Rough figures, taken from calculations and perturbed at random

approximate HSE06 run on monoclinic Ga2O3, Fe on Ga's site next to Si on Ga's site finished: +2/+1 level relative to the VBM = 0.51 eV
approximate HSE06 run on monoclinic HfO2, Sn_Hf-N_i pair finished: E(0/-1) − E_VBM = 2.59 eV
approximate HSE06 run on 4H-SiC (P63mc), B_C-F_i pair (remark: B_C–F_i(+4) may not be converged) finished: position of the +4/+2 level above the VBM = 0.34 eV
approximate HSE06 run on crystalline InGaZnO4, with Ga and Zn ordered in rows, substitutional F on the O site as a nearest neighbour of N substituting for O finished: ε(+3/+1) − E_V = 0.51 eV
approximate HSE06 run on zinc-blende ZnTe, Cl on Te's site next to interstitial H finished: E(+2/0) − E_VBM = 0.69 eV
approximate HSE06 run on bulk 2H-MoS2, nearest-neighbor pair of W at a Mo site and a C atom occupying a S site (remark: at or just beyond a band edge in HSE06) finished: -1/-2 level relative to the VBM = 1.71 eV
approximate HSE06 run on diamond, Mg at a site normally held by C adjacent to substitutional As on the C site finished: +1/0 level, VBM-referenced = 2.36 eV
approximate HSE06 run on monoclinic ZrO2, Hf substituting for Zr with a vacant O site as its nearest neighbour finished: +2/+1 thermodynamic level (from VBM) = 3.74 eV
approximate HSE06 run on 2H-WSe2 (P63/mmc), Re on W's site (remark: the donor level of Re_W is probably too deep) finished: energy of the 0/-1 transition above the valence band top = 1.45 eV
approximate HSE06 run on zinc-blende GaAs, complex of N substituting for As and a vacancy on the Ga site finished: location of ε(-2/-3) above the valence band edge = 0.34 eV
approximate HSE06 run on zircon, ZrSiO4, nearest-neighbor pair of Y at a Zr site and a N atom occupying an O site finished: ε(-1/-2) above the valence band maximum = 3.31 eV
approximate HSE06 run on SiGe, ordered as zinc blende (the real alloy is random), tin in place of one germanium atom paired with a missing silicon atom finished: thermodynamic -1/-2 level above the valence band = 0.54 eV
approximate HSE06 run on α-quartz SiO2 (P3221), B atom occupying a Si site next to Zr replacing a Si atom (remark: the host may rearrange around B_Si–Zr_Si(+1)) finished: energy of the +1/0 transition above the valence band top = 0.81 eV
approximate HSE06 run on sinoite (Si2N2O), substitutional B on the Si sublattice finished: ε(0/-1) above the valence band maximum = 1.38 eV
approximate HSE06 run on wurtzite ZnO, Ga_Zn substitution paired with a vacant zinc site finished: transition level above valence band (0/-1) = 0.2 eV
approximate HSE06 run on Si-I, first-neighbour pair formed by one Li atom in an interstitial position and Zn substituting for Si finished: position of the 0/-1 level above the VBM = 0.47 eV